Properties predicted by machine learning for known or invented materials.

With ML-r2SCAN+U shifted to the HSE06 gap, we obtain for Cs4U3P4O17 (Cm) a n_∞ of 1.7. With ML-r2SCAN shifted to the HSE06 gap, we obtain for Cs2NaIrCl6 (Fm-3m) a n_∞ of 1.8. Calculations on Bi1 I6 Rb1 Sr1 (P-31c, No. 163) with ML-r2SCAN+rVV10 shifted to the HSE06 gap yield a n_∞ of 2.1. Calculations on Cl6 Ir1 Mg1 Tl1 (Pmc21, No. 26) with ML-r2SCAN+rVV10 shifted to the HSE06 gap yield a n_∞ of 1.9.